Rough figures, taken from calculations and perturbed at random.

If approximate HSE06 is used for the complex formed by a vanadium-for-Si substitution and a Si vacancy defect in 4H-SiC (remark: vanadium_Si–v_Si(0) can rearrange into a lower defect; vanadium_Si–v_Si can rearrange into a lower defect; v_Si can rearrange into a lower defect), the resulting E_bind (energy released on pairing) for neutral defects is 0.67 eV.
Within approximate HSE06, the E_bind (energy released on pairing) for neutral defects for the complex formed by a Ga-for-Si substitution and a Ga-for-Si substitution in alpha-quartz SiO2 comes to about 0.81 eV.
With exchange and correlation described by approximate HSE06, the E_bind (energy released on pairing) for neutral defects for the complex formed by a Nb-for-Hf substitution and a Si-for-Hf substitution in monoclinic HfO2 (P21/c) is -0.29 eV.
Q: What is the approximate HSE06 E_bind (energy released on pairing) for neutral defects for the complex formed by the C interstitial and the F interstitial in Si-I? A: 1.94 eV.
Using approximate HSE06, we find that the E_bind (energy released on pairing) for neutral defects for Ge on Ga's site next to Mg on Ga's site in wurtzite GaN (P63mc) is about 3.43 eV.
Checked the approximate HSE06 E_bind (energy released on pairing) for neutral defects for the complex formed by a Si-for-Ge substitution and an O vacancy defect in α-quartz GeO2 and got about -0.96 eV.
The approximate HSE06 functional places the E_bind (energy released on pairing) for neutral defects for the complex formed by an As-for-N substitution and a Mg-for-Ga substitution in wurtzite GaN (P63mc) (remark: As_N–Mg_Ga can rearrange into a lower defect) at 1.4 eV.
For the complex formed by B at a substitutional site and the H interstitial in diamond (C), approximate HSE06 gives the E_bind (energy released on pairing) for neutral defects as about 3.83 eV.
According to approximate HSE06, the E_bind (energy released on pairing) for neutral defects for the complex formed by a Zr-for-Si substitution and the K interstitial in alpha-quartz SiO2 (P3221) equals 1.13 eV.
For a system consisting of the complex formed by a Si-for-B substitution and a B vacancy defect in hexagonal BN (remark: v_B can rearrange into a lower defect), the approximate HSE06 E_bind (energy released on pairing) for neutral defects is about 4.8 eV.
In this work, the E_bind (energy released on pairing) for neutral defects for the complex formed by a Ca-for-Hf substitution and the Li interstitial in monoclinic HfO2 (remark: the host may rearrange around Ca_Hf(0)) at the approximate HSE06 level is 4.5 eV.
Here the E_bind (energy released on pairing) for neutral defects for the complex formed by a Ti-for-Hf substitution and an Y-for-Hf substitution in hafnon (HfSiO4) is given by approximate HSE06 as 0.67 eV.
In the case of C on As's site next to Mg on Ga's site in zinc-blende GaAs (F-43m), the E_bind (energy released on pairing) for neutral defects from approximate HSE06 is about -0.35 eV.
Note on the complex formed by an Y-for-Hf substitution and the Cu interstitial in monoclinic HfO2: E_bind (energy released on pairing) for neutral defects with approximate HSE06 is 4.83 eV.
According to approximate HSE06, the E_bind (energy released on pairing) for neutral defects for the complex formed by a F-for-O substitution and a Zr-for-Al substitution in sapphire (Al2O3) equals 1.85 eV.
If you need the E_bind (energy released on pairing) for neutral defects for As on Si's site next to interstitial C in 4H-SiC (P63mc), approximate HSE06 gives about 1.55 eV.
The short answer is that the approximate HSE06 E_bind (energy released on pairing) for neutral defects for the complex formed by an Al-for-Si substitution and an Y-for-Zr substitution in zircon (ZrSiO4) is -0.27 eV.
